All results below come from a machine-learned surrogate that estimates what the named method would give; none is a calculation or measurement. Some random noise has been added.

Surrogate hybrid DFT (HSE06) puts the E_bind (> 0 is attractive) for neutral pair from neutral constituents for the (Se_Te + Cr_i) complex in zinc telluride (F-43m) at 0.47 eV.
For the E_b (energy released on pairing) for neutral defects for the Na_i-Bi_O complex in zircon-type ZrSiO4, the surrogate hybrid DFT (HSE06) value is 2.8 eV.
The entry for the Zr_i–Cl_i pair in zinc-blende boron monoarsenide records the surrogate hybrid DFT (HSE06) binding energy (positive if they attract) (between neutral defects) as about 1.7 eV.
In this work, the binding energy of the complex for neutral defects (positive means attraction) for a Mo–Ru defect pair (Mo_In–Ru_i) in cubic indium sesquioxide at the surrogate hybrid DFT (HSE06) level is 0.3 eV.
The Eb for neutral pair from neutral constituents (energy released on pairing) for a Mn–B defect pair (Mn_i–B_i) in zircon (ZrSiO4), according to surrogate hybrid DFT (HSE06), is about 0.59 eV.
For the V_O–Cr_Hf complex in ordered Hf₀.₅Zr₀.₅O₂ (#7, chemically ordered alloy), surrogate hybrid DFT (HSE06) gives the binding energy (positive if they attract) (between neutral defects) as 3.1 eV.
For S on O's site next to interstitial Zr in rutile GeO2 (P42/mnm), the surrogate hybrid DFT (HSE06) complex binding energy (energy released on pairing) for neutral defects is 0.1 eV.
Entry for Br on O's site next to In on Sn's site in alpha-SnO (P4/nmm): surrogate hybrid DFT (HSE06) pairing energy (neutral pair from neutral constituents, isolated defects minus complex) = 1.0 eV.
We report the surrogate hybrid DFT (HSE06) binding energy (neutral defects, energy released on pairing) for Li_Hf–Cu_i in ordered Hf0.5Zr0.5O2 (No. 7, atomically ordered alloy) as about 6.5 eV.
Here the binding energy (positive if they attract) (between neutral defects) for a substitutional C impurity at the As site neighboring a substitutional Br impurity at the As site in CuAu-type In$_{0.5}$Ga$_{0.5}$As (modeled as an ordered alloy) is given by surrogate hybrid DFT (HSE06) as 1.3 eV.
The surrogate hybrid DFT (HSE06) data give the association energy (neutral pair from neutral constituents, positive means attraction) for a Bi–Si defect pair (Bi_As–Si_As) in gallium arsenide (GaAs) as -0.2 eV.
According to surrogate hybrid DFT (HSE06), the binding energy (neutral defects, energy cost of separating the pair) for the Cd_Al–H_O center in alpha-aluminum(III) oxide equals 2.25 eV.
Next is Bi on O's site next to interstitial Zr in rutile GeO2 (P42/mnm), where surrogate hybrid DFT (HSE06) puts the binding energy (neutral defects, positive if bound) at 0.3 eV.
Property: association energy (neutral pair from neutral constituents, positive = bound); system: a pair made of a missing Y atom and a Cl interstitial in C-type Y2O3; surrogate hybrid DFT (HSE06) value: 3.5 eV.
If you need the binding energy (positive if they attract) (between neutral defects) for the zirconium–antimony complex (Zr_i–Sb_O) in alpha-quartz SiO2, surrogate hybrid DFT (HSE06) gives 4.05 eV.
Q: What is the surrogate hybrid DFT (HSE06) binding energy (positive if they attract) (between neutral defects) for the Mo_N-Bᵢ complex in orthorhombic disilicon dinitride oxide (Cmc2₁, #36)? A: 6.17 eV.
Property: binding energy (positive if they attract) (between neutral defects); system: Pt on C's site next to interstitial O in C (Fd-3m); surrogate hybrid DFT (HSE06) value: 2.1 eV.
For a system consisting of the oxygen-magnesium pair (O_{i}–Mg_{Sc}) in cubic scandium sesquioxide, the surrogate hybrid DFT (HSE06) Eb for neutral pair from neutral constituents (energy released on pairing) is about 0.57 eV.
